# Values estimated by a neural network for materials that may not exist

We ran ML-r²SCAN on a W3Nb gate electrode on a-SiO2 (remark: a learned potential made the glass; this method failed a lab check) and found that its effective work function of the metal on the dielectric is 4.03 eV.